ML-estimated elastic constant C11 of Mg0.98Co0.02O2H2 is 140 GPa at RT.
Product: PS3Tl3
ML-estimated elastic constant C11: 33.7 gigapascals